* amorphous As15Lu8Te77: ML-r2SCAN+rVV10 (remark: a learned potential made the glass) modulus of elasticity in tension 20.5 GPa
* a-Al₀.₃₁Ge₀.₁₄As₀.₂₄Sb₀.₃₁: ML-r2SCAN+rVV10 (remark: a learned potential made the glass) modulus of elasticity in tension 56 GPa
* a-HfSiOxNy (Hf:Si = 50:50, O:N = 83:17): ML-r2SCAN+rVV10 (remark: a learned potential made the glass) modulus of elasticity in tension 118 GPa
* amorphous W80Co11Ti9: ML-r2SCAN (remark: a learned potential made the glass; the modulus is about 15% above a fully relaxed glass's) modulus of elasticity in tension 204 GPa
* a-B₀.₈₂Al₀.₁₈O₁.₅: ML-r2SCAN+rVV10 (remark: a learned potential made the glass) modulus of elasticity in tension 39.8 GPa
* Fe₀.₄₉Hf₀.₂₇Ta₀.₁₁Si₀.₁₃ metallic glass: ML-r2SCAN (remark: a learned potential made the glass; the modulus is about 15% above a fully relaxed glass's) modulus of elasticity in tension 132 GPa
* a-SiCaOxNy (Si:Ca = 71:29, O:N = 50:50): ML-r2SCAN+rVV10 (remark: a learned potential made the glass) modulus of elasticity in tension 123 GPa
* a-Sn₀.₃₄Sb₀.₀₅Se₀.₃₇S₀.₂₄: ML-r2SCAN+rVV10 (remark: a learned potential made the glass) modulus of elasticity in tension 23.4 GPa
* a-Ta₀.₆₂Ti₀.₂₆Pb₀.₁₂O₂.₁₉: ML-r2SCAN+rVV10 (remark: a learned potential made the glass) modulus of elasticity in tension 84 GPa
* amorphous Ti69Nb31 oxide: ML-r2SCAN+rVV10 (remark: a learned potential made the glass) modulus of elasticity in tension 104 GPa
* a-AlSiBaOxNy (Al:Si:Ba = 74:18:8, O:N = 54:46): ML-r2SCAN+rVV10 (remark: a learned potential made the glass) modulus of elasticity in tension 160 GPa
* a-W₀.₄₉Ge₀.₂₅Si₀.₂₁Hf₀.₀₅O₂.₄₉: ML-r2SCAN+rVV10 (remark: a learned potential made the glass) modulus of elasticity in tension 41.2 GPa
* a-SiAlOxNy (Si:Al = 85:15, O:N = 61:39): ML-r2SCAN+rVV10 (remark: a learned potential made the glass) modulus of elasticity in tension 145 GPa
* Fe₀.₇₆Al₀.₂₁W₀.₀₃ metallic glass: ML-r2SCAN (remark: a learned potential made the glass; the modulus is about 15% above a fully relaxed glass's) modulus of elasticity in tension 144 GPa
* a-Ta₀.₇₈Al₀.₁₁B₀.₁₁O₂.₂₈: ML-r2SCAN+rVV10 (remark: a learned potential made the glass) modulus of elasticity in tension 87 GPa
* Ni₀.₆₈Ga₀.₁₈P₀.₁₄ metallic glass: ML-r2SCAN (remark: a learned potential made the glass; the modulus is about 15% above a fully relaxed glass's) modulus of elasticity in tension 113 GPa
* a-Ge₀.₅₃Si₀.₀₅Te₀.₄₂: ML-r2SCAN+rVV10 (remark: a learned potential made the glass) modulus of elasticity in tension 36.1 GPa
* amorphous Ta61Hf39 oxide: ML-r2SCAN+rVV10 (remark: a learned potential made the glass) modulus of elasticity in tension 109 GPa
* amorphous H53Si47 oxynitride with 26% N: ML-r2SCAN+rVV10 (remark: a learned potential made the glass) modulus of elasticity in tension 74 GPa
* a-Ag₀.₂Sb₀.₀₄Te₀.₇₆: ML-r2SCAN+rVV10 (remark: a learned potential made the glass) modulus of elasticity in tension 28.3 GPa
* a-HfZrSiOxNy (Hf:Zr:Si = 83:9:8, O:N = 57:43): ML-r2SCAN+rVV10 (remark: a learned potential made the glass) modulus of elasticity in tension 161 GPa
* a-Ge₀.₂₈Te₀.₃S₀.₄₂: ML-r2SCAN+rVV10 (remark: a learned potential made the glass) modulus of elasticity in tension 17.9 GPa
* a-H-B-Si (35 at.% B and 19 at.% Si, balance H, density 2.628 g/cm³): ML-r2SCAN+rVV10 (remark: a learned potential made the glass) modulus of elasticity in tension 244 GPa
* a-SiAlBZrOxNy (Si:Al:B:Zr = 48:23:15:14, O:N = 77:23): ML-r2SCAN+rVV10 (remark: a learned potential made the glass) modulus of elasticity in tension 107 GPa
* amorphous Ta75Sn15Hf10 oxide: ML-r2SCAN+rVV10 (remark: a learned potential made the glass) modulus of elasticity in tension 100 GPa
* a-Ba₀.₀₆As₀.₅₈Sb₀.₀₄Se₀.₃₂: ML-r2SCAN+rVV10 (remark: a learned potential made the glass) modulus of elasticity in tension 21.6 GPa
* a-Si₀.₄₆Nb₀.₃₅Ti₀.₁₉O₂.₁₇₅: ML-r2SCAN+rVV10 (remark: a learned potential made the glass) modulus of elasticity in tension 65 GPa
* a-Ta₀.₆₁Bi₀.₂Ti₀.₁₃Pb₀.₀₆O₂.₁₄₅: ML-r2SCAN+rVV10 (remark: a learned potential made the glass) modulus of elasticity in tension 78 GPa
* a-LaMgAlOxNy (La:Mg:Al = 42:35:23, O:N = 23:77): ML-r2SCAN+rVV10 (remark: a learned potential made the glass) modulus of elasticity in tension 93 GPa
* amorphous La45Fe29Ge26 oxide: ML-r2SCAN+rVV10 (remark: a learned potential made the glass) modulus of elasticity in tension 78 GPa
* amorphous Cu86Ge14 oxide: ML-r2SCAN+rVV10 (remark: a learned potential made the glass) modulus of elasticity in tension 72 GPa
* a-Al₀.₅₃Ta₀.₃₃Hf₀.₁₄O₁.₉: ML-r2SCAN+rVV10 (remark: a learned potential made the glass) modulus of elasticity in tension 129 GPa